AgLa in P4/mmm by ML-GGA-PBEsol -> intrinsic resistivity at 300 K 33 uOhm cm
CaHf0.25Ti0.75O3/SrSnO3 on SrTiO3(001) by an ML model of a dielectric-dependent hybrid+SOC (remark: this method failed a lab check) -> valence-band offset (CaHf0.25Ti0.75O3 minus SrSnO3) 0.7 eV
CuFeGeSe4(100) slab in I-4, tetragonal by ML-r²SCAN -> ionization potential (IP) 5.6 eV
β-YF3-type YF3(010) with an Ir(111) overlayer by ML-r2SCAN+rVV10 with HSE06 band edges -> n-type SBH 4.5 eV
SrNb8O14 in Pbam, Sr migration by the vacancy mechanism, charge: 1, path: the easiest by ML-HSE06 on a learned potential's paths -> E_mig 2.4 eV
ferroelectric orthorhombic HfO2(100) with a FeP2(010) overlayer by ML-r2SCAN+rVV10 with HSE06 band edges -> valence-band offset (FeP2 minus HfO2) 2.9 eV
Ca3BiN in Pm-3m, cubic, Ca vacancy migration, ion charge: 2, path: the easiest by ML-HSE06 on a learned potential's paths -> E_mig 0.9 eV
NiSi in P63/mmc, (11-20) surface by ML-r²SCAN -> electron work function 4.9 eV
junction between AlGaSb (18.75% Al) and AlGaSb (87.5% Al), (110) orientation, at the in-plane lattice constant of InAs0.4375P0.5625 by ML-HSE06+SOC (remark: this method failed a lab check) -> conduction-band offset (Al0.875Ga0.125Sb minus Al0.1875Ga0.8125Sb) 0.0 eV
junction between In0.25Al0.125Ga0.625As and GaAs, (001) orientation, at the in-plane lattice constant of Al0.8125Ga0.1875As by ML-HSE06+SOC (remark: this method failed a lab check) -> valence-band offset (In0.25Al0.125Ga0.625As minus GaAs) 0.0 eV
C3Pd2(001) slab in I4/mmm, tetragonal by ML-r2SCAN+rVV10 -> electron work function 4.7 eV
YGaTeO6 in Pc, monoclinic, V_O, in the growth environment that most promotes this defect by ML-r2SCAN with HSE06 band edges (remark: further charges may be stable) -> ΔHf (EF = E_VBM + Eg/2) 1.5 eV
AlSi in contact with ZrO2, with 2 interfacial O atoms per nm² by ML-r²SCAN (remark: a learned potential made the glass) -> unrelaxed Wad 3.1 J/m^2
Ni with Be in solid solution (650 K) by ML-r²SCAN -> free energy of grain boundary segregation -0.4 eV
ordered ZnTe0.5S0.5 in P-4m2, tetragonal by ML-r2SCAN+rVV10 -> average linear thermal expansivity at T = 300 K 8 10⁻⁶/K
non-crystalline Si0.82Al0.18O1.64N0.18 by an ML model of a learned potential -> density 2.4 g cm⁻³